According to ML-r²SCAN+rVV10, trigonal Pd2Cu2Na3BaBr14 (space group P-3m1) has a predicted E_g of 0.00 eV. According to ML-r²SCAN+rVV10, the PdBi2/1L ZrNCl contact has an energy per unit area to separate the interface into unrelaxed slabs of 0.29 J m-2. At the ML-r²SCAN+rVV10 level, bilayer Pt2CuSe3 (remark: this method failed a lab check) shows a reversible work of separation per unit interface area of 0.496 J m-2. At the ML-r²SCAN level, amorphous Sr63As20Y17 oxynitride with 37% N (remark: a learned potential made the glass) shows an energy of formation (E_form) of -2.15 eV/atom. According to ML-RPBE, the (01-18) surface of AgIn2Bi (space group R3m) has an energy of adsorption of CO (GGA-RPBE) of 0.00 eV. At the ML-r²SCAN+rVV10 level, 2L-TaS2Cl2 (remark: this method failed a lab check) shows a reversible work of separation per unit interface area of 0.228 J m-2. At the ML-r²SCAN with HSE06's shift level, amorphous Sb38Ga27Al8Te27 (remark: a learned potential made the glass; this method failed a lab check) shows a predicted Tauc-plot optical bandgap of 0.55 eV. At the ML-HSE06+SOC level, the interface of Si1−xGex (x = 0.25) with Sn1−xGex (x = 0.875) on a (001) Ge substrate (remark: this method failed a lab check) shows a band offset VBM(first layer) − VBM(second layer) of -0.58 eV. At the ML-r²SCAN+rVV10 with HSE06 band edges level, rhombohedral perovskite PrAlO3(10-11) with a cubic InP(110) overlayer (remark: 4f levels left out) shows a band offset VBM(film) − VBM(substrate) of 2.84 eV. At the ML-r²SCAN with hybrid band edges level, a-Ge0.8Si0.2O1.22N0.52/Ge (remark: a learned potential made the glass; this method failed a lab check) shows a band offset CBM(insulator) − CBM(semiconductor) of 1.55 eV. At the ML-HSE06 with spin-orbit coupling where it matters, averaged at 300 K, over all directions level, orthorhombic WRuPu2O12 (space group C222_1) shows an average hole effective mass (HSE06) of 2.87 m0. According to ML-r²SCAN with HSE06 band edges, the Rh2P/Ge(111) interface (remark: this method failed a lab check) has a Schottky barrier height for electrons of 0.57 eV. At the ML-r²SCAN+rVV10 with HSE06 band edges level, rhombohedral LiRhO2(10-14) with an orthorhombic Ag2BaSnSe4(100) overlayer shows a band offset VBM(film) − VBM(substrate) of 1.12 eV. According to ML-r²SCAN+rVV10, the NiSi2(111)/1L BiOCl contact has an energy per unit area to separate the interface into unrelaxed slabs of 0.25 J m-2. At the ML-HSE level, orthorhombic PtMnCl4 (space group Pbam) shows a predicted E_g of 2.57 eV. At the ML-r²SCAN level, amorphous Co62Fe12Zr18Cu8 (remark: a learned potential made the glass; the modulus is about 15% above a fully relaxed glass's) shows a modulus of elasticity of 131 GPa. According to ML-r²SCAN+rVV10 with HSE06 band edges, potassium at the barium position in orthorhombic SnZnBaS4 (space group Fdd2) (defect formation energy minimized over growth conditions) (remark: further charges may be stable) has a formation energy for E_F in the middle of the band gap of 0.15 eV. At the ML model of a dielectric-dependent hybrid+SOC level, the interface of AgNbO3 with AgTaxNb1−xO3 (x = 0.75) on a (001) SrTiO3 substrate (remark: this method failed a lab check) shows a band offset CBM(second layer) − CBM(first layer) of 0.47 eV. At the ML-r²SCAN level, the Ti2AlC/β-Ga2O3(100) interface shows an interface energy E_int of -3.36 J m-2. At the ML-r²SCAN+rVV10 with HSE06 band edges level, Cmc21 Rb2Se3(010) on Pm-3m SrTiO3(100) shows a band offset VBM(film) − VBM(substrate) of 1.64 eV. According to ML-r²SCAN+rVV10, Gd3Al3V10Zn3Ge8 (space group P3m1) has an E_f of -0.45 eV/atom. According to ML-r²SCAN+rVV10, monoclinic Be2HgSe3 (space group Cc) (remark: without LO-TO splitting) has a highest-frequency Γ mode without LO–TO splitting of 528 cm^-1. According to ML-r²SCAN, amorphous Mo60Y27Al13 (remark: a learned potential made the glass) has a density (d) of 7.07 g cm⁻³. At the ML-r²SCAN level, Ca4Ag7Sn10Bi (space group P21/m) shows a predicted E_g of 0.00 eV.